Rough figures, taken from calculations and perturbed at random

{"compound": "ferroelectric orthorhombic hafnium dioxide", "system": "(Vac_{O} + Zr_{Hf}) complex", "method": "approximate HSE06 hybrid DFT", "association energy (energy cost of separating the pair) for Zr_{Hf}^0 + Vac_{O}^- ⇌ (Zr_{Hf}-Vac_{O})^- [eV]": 0.06}
{"compound": "diamond (carbon)", "system": "(B_{C} + As_{C}) complex", "method": "approximate HSE06 hybrid DFT", "association energy (energy cost of separating the pair) for As_{C}^+ + B_{C}^- ⇌ (As_{C}-B_{C})^0 [eV]": 0.83}
{"compound": "HZO", "space_group": "Pc, #7", "system": "(C_{O} + Al_{Hf}) complex, ordered mixed crystal", "method": "approximate HSE06 hybrid DFT", "remark": "the host may rearrange around Al_Hf–C_O(+5); Al_Hf–C_O(+5) may not be converged; the host may rearrange around C_O(+6); C_O(+6) may not be converged", "association energy (energy cost of separating the pair) for Al_{Hf}^- + C_{O}^6+ ⇌ (Al_{Hf}-C_{O})^5+ [eV]": 3.03}
{"compound": "cubic indium(III) phosphide", "space_group": "F-43m, #216", "system": "(Zn_{In} + Cd_{In}) complex", "method": "approximate HSE06 hybrid DFT", "remark": "the host may rearrange around Cd_In–Zn_In(0)", "association energy (energy cost of separating the pair) for neutral pair from neutral constituents [eV]": 0.46}
{"compound": "4H-silicon carbide", "system": "(Mg_{Si} + Ga_{Si}) complex", "method": "approximate HSE06 hybrid DFT", "association energy (energy cost of separating the pair) for Ga_{Si}^- + Mg_{Si}^- ⇌ (Ga_{Si}-Mg_{Si})^2- [eV]": -0.3}
{"compound": "m-zirconium oxide", "system": "(Mg_{Zr} + Cl_{O}) complex", "method": "approximate HSE06 hybrid DFT", "remark": "the host may rearrange around Cl_O(+3)", "association energy (energy cost of separating the pair) for Cl_{O}^3+ + Mg_{Zr}^0 ⇌ (Cl_{O}-Mg_{Zr})^3+ [eV]": 1.38}
{"compound": "zirconium orthosilicate", "space_group": "I41/amd, #141", "system": "(Vac_{O} + P_{Si}) complex", "method": "approximate HSE06 hybrid DFT", "association energy (energy cost of separating the pair) for P_{Si}^+ + Vac_{O}^0 ⇌ (P_{Si}-Vac_{O})^+ [eV]": 1.12}
{"compound": "wurtzite gallium(III) nitride", "space_group": "P63mc, #186", "system": "(Mn_{Ga} + Ca_{Ga}) complex", "method": "approximate HSE06 hybrid DFT", "association energy (energy cost of separating the pair) for Ca_{Ga}^- + Mn_{Ga}^0 ⇌ (Ca_{Ga}-Mn_{Ga})^- [eV]": 0.3}
{"compound": "zinc-blende SiGe", "system": "(Sn_{Ge} + C_{Si}) complex, ordered mixed crystal", "method": "approximate HSE06 hybrid DFT", "remark": "C_Si–Sn_Ge(0) can rearrange into a lower defect; C_Si(0) can rearrange into a lower defect; Sn_Ge(0) can rearrange into a lower defect", "association energy (energy cost of separating the pair) for E_F at midgap [eV]": 0}
{"compound": "wurtzite aluminum nitride", "space_group": "P63mc, #186", "system": "(Si_{Al} + Ga_{Al}) complex", "method": "approximate HSE06 hybrid DFT", "association energy (energy cost of separating the pair) for neutral pair from neutral constituents [eV]": 0.1}
{"compound": "hexagonal lanthanum(III) oxide", "space_group": "P-3m1, #164", "system": "(Zr_{La} + Ge_{La}) complex", "method": "approximate HSE06 hybrid DFT", "association energy (energy cost of separating the pair) for Ge_{La}^+ + Zr_{La}^+ ⇌ (Ge_{La}-Zr_{La})^2+ [eV]": 0.16}
{"compound": "cubic Sc2O3", "space_group": "Ia-3", "system": "Mg on Sc's site next to Zr on Sc's site", "method": "approximate HSE06 hybrid DFT", "association energy (energy cost of separating the pair) for Mg_{Sc}^- + Zr_{Sc}^- ⇌ (Mg_{Sc}-Zr_{Sc})^2- [eV]": -0.39}
{"compound": "zinc-blende GaAs", "space_group": "F-43m", "system": "S on As's site next to a vacancy of As", "method": "approximate HSE06 hybrid DFT", "remark": "S_As–v_As can rearrange into a lower defect; v_As can rearrange into a lower defect", "association energy (energy cost of separating the pair) for S_{As}^+ + Vac_{As}^+ ⇌ (S_{As}-Vac_{As})^2+ [eV]": -0.22}
{"compound": "diamond cubic Si", "space_group": "Fd-3m", "system": "C on Si's site next to interstitial Cl", "method": "approximate HSE06 hybrid DFT", "remark": "the host may rearrange around C_Si–Cl_i(0)", "association energy (energy cost of separating the pair) for C_{Si}^0 + Cl_{i}^0 ⇌ (C_{Si}-Cl_{i})^0 [eV]": 0.27}
{"compound": "InGaZnO4", "space_group": "P2/m", "system": "N on O's site next to Zn on Ga's site, an ordered alloy", "method": "approximate HSE06 hybrid DFT", "association energy (energy cost of separating the pair) for N_{O}^- + Zn_{Ga}^- ⇌ (N_{O}-Zn_{Ga})^2- [eV]": -0.66}
{"compound": "germanium-I", "system": "(O_{i} + P_{Ge}) complex", "method": "approximate HSE06 hybrid DFT", "association energy (energy cost of separating the pair) for P_{Ge}^+ + O_{i}^0 ⇌ (P_{Ge}-O_{i})^+ [eV]": 0.62}
{"compound": "zinc-blende gallium antimonide", "system": "(Vac_{Ga} + Si_{Sb}) complex", "method": "approximate HSE06 hybrid DFT", "remark": "Si_Sb–v_Ga can rearrange into a lower defect", "association energy (energy cost of separating the pair) for Si_{Sb}^- + Vac_{Ga}^2- ⇌ (Si_{Sb}-Vac_{Ga})^3- [eV]": -0.53}
{"compound": "beta-gallia", "system": "(O_{i} + Hf_{Ga}) complex", "method": "approximate HSE06 hybrid DFT", "association energy (energy cost of separating the pair) for Hf_{Ga}^+ + O_{i}^+ ⇌ (Hf_{Ga}-O_{i})^2+ [eV]": -0.34}
{"compound": "alpha-quartz silicon dioxide", "space_group": "P3221, #154", "system": "(N_{O} + Al_{Si}) complex", "method": "approximate HSE06 hybrid DFT", "association energy (energy cost of separating the pair) for Al_{Si}^- + N_{O}^- ⇌ (Al_{Si}-N_{O})^2- [eV]": -1.93}
{"compound": "cubic boron nitride", "system": "(O_{N} + O_{N}) complex", "method": "approximate HSE06 hybrid DFT", "association energy (energy cost of separating the pair) for O_{N}^+ + O_{N}^+ ⇌ (O_{N}-O_{N})^2+ [eV]": -0.83}
{"compound": "bixbyite indium sesquioxide", "space_group": "Ia-3, #206", "system": "(Mg_{In} + F_{O}) complex", "method": "approximate HSE06 hybrid DFT", "association energy (energy cost of separating the pair) for F_{O}^+ + Mg_{In}^- ⇌ (F_{O}-Mg_{In})^0 [eV]": 0.51}
{"compound": "molybdenite (molybdenum(IV) sulfide)", "space_group": "P63/mmc, #194", "system": "(Se_{S} + C_{S}) complex", "method": "approximate HSE06 hybrid DFT", "remark": "C_S–Se_S(-2) has its parts in two layers", "association energy (energy cost of separating the pair) for E_F at the CBM [eV]": -0.2}
{"compound": "α-Al2O3", "space_group": "R-3c", "system": "Zn on Al's site next to a vacancy of O", "method": "approximate HSE06 hybrid DFT", "association energy (energy cost of separating the pair) for Zn_{Al}^0 + Vac_{O}^2+ ⇌ (Zn_{Al}-Vac_{O})^2+ [eV]": 0.86}
{"compound": "2H-tungsten diselenide", "system": "(H_{i} + Vac_{Se}) complex", "method": "approximate HSE06 hybrid DFT", "association energy (energy cost of separating the pair) for Vac_{Se}^- + H_{i}^0 ⇌ (Vac_{Se}-H_{i})^- [eV]": 1.94}